Estimated by a model fitted to DFT

Formula & Space group & System & Functional & Remark & Result \\
\hline
sapphire (Al2O3) & - & complex of Ti occupying one Al site and Li on the Al sublattice at nearest-neighbour separation & ML-predicted HSE06 & shallow levels aren't counted & -1/-2 level relative to the VBM 5.17 eV \\
beta-Ga2O3 & C2/m & La on the Ga sublattice with Cl at an interstitial site as its nearest neighbour & ML-predicted HSE06 & shallow levels aren't counted & transition level below conduction band (+1/0) 1.46 eV \\
SiC & - & substitutional Mo on the Si sublattice diffusing with a Si vacancy carrying total charge +3, 4H & estimated r2SCAN & - & long-range migration barrier 4.96 eV \\
HfSiO4 & I41/amd & Te on the O sublattice as a nearest neighbour of Na on the Hf sublattice & ML-HSE06 & shallow levels aren't counted & location of ε(+1/-1) above the valence band edge 2.11 eV \\
HfZrO4 & Pc & Ge on the Hf sublattice immediately neighbouring substitutional Ag on the Hf site, an ordered alloy & ML-predicted HSE06 & - & binding energy (positive if they attract) (between neutral defects) 0.65 eV \\
baddeleyite-type HfO2 & - & Sr_Hf-Be_i pair & estimated HSE06 & - & energy gain upon Sr_Hf(0) + Be_i(+2) → Sr_Hf–Be_i(+2) 0.35 eV \\
wurtzite ZnO & P63mc & S on O's site next to interstitial N & surrogate HSE06 & shallow levels aren't counted & +2/+1 level relative to the VBM 0.57 eV \\
silicon & - & Ta(i)(-1) & estimated r2SCAN & - & kinetic barrier to long-range diffusion 2.31 eV \\
rutile TiO2 & - & V_O defect next to the In_Ti substitutional defect & surrogate HSE06 & shallow levels aren't counted & ε(+2/+1) above the valence band maximum 0.31 eV \\
bixbyite In2O3 & Ia-3 & complex of a Fe atom occupying an In site and an I atom occupying an O site & estimated HSE06 & - & binding energy with pair and constituents neutral 1.21 eV \\
α-quartz SiO2 & - & scandium atom occupying a silicon site beside substitutional carbon on the silicon sublattice & surrogate HSE06 & - & pair binding energy at total charge -1 0.73 eV \\
sphalerite-type CdTe & - & complex of substitutional Ag on the Cd sublattice and interstitial Li & ML-HSE06 & - & reaction energy gain for Ag_Cd(-1) + Li_i(+1) → Ag_Cd–Li_i(0) 0.46 eV \\
zinc-blende InP & - & extra Na atom between lattice sites and a single P atom replacing In side by side & estimated HSE06 & - & pair binding energy (P_In(+2) + Na_i(+1) → P_In–Na_i(+3)) -0.66 eV \\
zinc-blende AlAs & - & one F atom in place of a host As atom as a nearest neighbour of Si at a site normally held by Al & ML-estimated HSE06 & - & fixed-charge binding energy for F_As(+2) + Si_Al(+1) → F_As–Si_Al(+3) -0.49 eV \\
zinc-blende GaAs & F-43m & Te substituting for As beside Al substituting for Ga & ML-estimated HSE06 & - & neutral complex dissociation energy -0.01 eV \\
InGaZnO4 & P2/m & Al on the Ga sublattice in the first coordination shell of one Ga atom in place of a host Zn atom, an ordered alloy & estimated HSE06 & - & complex binding energy with E_F at the conduction band's bottom 0.02 eV \\
BN & F-43m & Cd on B's site next to a vacancy of B & ML-predicted HSE06 & - & charge-conserving binding energy for Cd_B(-1) + v_B(0) → Cd_B–v_B(-1) 1.84 eV \\
TiSi2 & Fddd & O_Si–V_Si pair, C54 & ML-predicted r2SCAN & - & energy barrier for diffusion (excluding formation) 1.05 eV \\
wurtzite GaN & - & Zr in place of one Ga atom paired with interstitial Ga & ML-HSE06 & - & fixed-charge binding energy (q = +4) -0.98 eV \\
rhombohedral LaAlO3 & R-3c & silicon replacing a lanthanum atom beside a molybdenum atom occupying a lanthanum site & surrogate HSE06 & - & binding energy (positive if they attract) (Mo_La(-2) + Si_La(-1) → Mo_La–Si_La(-3)) 0.66 eV \\
α-SnO & P4/nmm & Be replacing a Sn atom next to Ti at a Sn site & surrogate HSE06 & - & energy released by the reaction Be_Sn(-1) + Ti_Sn(0) → Be_Sn–Ti_Sn(-1) 0.03 eV \\
rutile SnO2 & - & Hf on Sn's site next to Nb on Sn's site & surrogate HSE06 & - & binding energy (positive if they attract) (between neutral defects) 0.16 eV \\
monoclinic ZrO2 & - & Ag-on-Zr substitution with one F atom in an interstitial position as its nearest neighbour & surrogate HSE06 & shallow levels aren't counted & +1/0 level below the conduction band minimum 4.9 eV \\
wurtzite AlN & - & Mn-on-Al substitution paired with N at an interstitial site at nearest-neighbour distance & ML-estimated HSE06 & - & charge-conserving binding energy for Mn_Al(-1) + N_i(-3) → Mn_Al–N_i(-4) -0.81 eV \\
cubic Y2O3 & Ia-3 & Fe at a site normally held by Y in the first coordination shell of P occupying one Y site & ML-HSE06 & shallow levels aren't counted & transition level below conduction band (-1/-3) 0.8 eV \\
WS2 & - & interstitially diffusing Br in charge state +1, bulk 2H & ML-estimated r2SCAN & - & diffusion barrier 1.23 eV \\
C & Fd-3m & Lu_C–V_C pair [+1], diamond-cubic & ML-estimated r2SCAN & - & migration barrier 9.86 eV \\
garnet Y3Al5O12 & - & interstitial Cr atom in the +1 charge state & ML-predicted r2SCAN & - & rate-limiting migration barrier 0.62 eV \\
orthorhombic Si2N2O & - & Ga on Si's site next to Zn on Si's site & surrogate HSE06 & - & binding energy (positive if they attract) (Ga_Si(-1) + Zn_Si(-1) → Ga_Si–Zn_Si(-2)) -0.44 eV \\
zinc-blende GaSb & - & substitutional chlorine on the antimony sublattice beside substitutional aluminum on the gallium sublattice & estimated HSE06 & - & binding energy at E_F = mid-gap 0.35 eV \\
TiC & - & O substituting Ti and migrating via a Ti vacancy, rock-salt & estimated r2SCAN & - & activation energy for migration 5.44 eV \\